# Predictions of a model fitted to DFT (not simulated directly)

Crystal	Symmetry	Theory	Direct absorption coefficient at 589 nm [per μm]
Sr5As4	Cmce	ML-r2SCAN+rVV10 shifted to the HSE06 gap	4.8